formula & space group & case & theory & remark & result \\
\hline
orthorhombic Ba$_{2}$Sn$_{2}$O$_{5}$ & Pbam, #55 & - & ML-r²SCAN+U & - & mean sound speed 3.1 km/s \\
monoclinic Rb$_{2}$Cu$_{5}$Si$_{5}$Ir$_{3}$Pt$_{9}$ & C2, #5 & - & ML-r2SCAN & - & interband ε2 (1 eV) 30 \\
tetragonal Sc$_{4}$Ta$_{7}$Pd$_{5}$RuPt$_{5}$ & I-4m2, #119 & - & ML-r2SCAN & - & resistivity times mean free path along best axis 15 ×10⁻¹⁶ Ω m² \\
cubic Al$_{4}$As$_{3}$P & P-43m, #215 & hydrogen in an interstitial position, in the growth that favours it most & ML-r²SCAN+rVV10 with HSE06 band edges & further charges may be stable & formation energy with Fermi level at valence band top (charge -1) 3.2 eV \\